Approximate values from a learned model for known or invented materials (not calculations):

With ML-DFT-HSE06, we obtain for Sr2AgMoF6 in P21/c a predicted VBM–CBM gap of 2.5 eV.
Calculations on ZrS3(001) (P21/m) on AlInAs2(100) (P-4m2) [zincblende (110)] with ML-r2SCAN+rVV10 with HSE06 band edges yield a valence band discontinuity ΔEv (positive if higher in the film) of -1.4 eV.
Calculations on a dilute Pd solute in Fe in P63/mmc with ML-DFT-r2SCAN yield a heat of solution ΔH_sol from the pure element of 0.2 eV.
Calculations on amorphous GeSeS (atomic ratio Ge:Se:S = 67:14:19) with ML-r2SCAN with HSE06's shift (remark: a learned potential made the glass; this method failed a lab check) yield a predicted optical band gap (Tauc) of 0.5 eV.
Calculations on amorphous Ta46Ti45B9 oxide with ML-r2SCAN with HSE06's shift (remark: a learned potential made the glass; this method failed a lab check) yield a predicted optical band gap (Tauc) of 4.3 eV.
With ML-r2SCAN+D4, we obtain for the (001) surface of BiBrCl4 in C2/c an E_surf of 0.1 J m⁻².
Calculations on LiZr2RhIrCuSn2 in R3m with ML-r2SCAN+rVV10 yield a bulk modulus of 155 GPa.
Calculations on the interface of In0.25Ga0.75As with In0.4375Al0.0625Ga0.5As, strained to GaAs (001) with ML-HSE06+SOC (remark: this method failed a lab check) yield a valence band discontinuity ΔEv (positive if higher in the first layer) of 0.0 eV.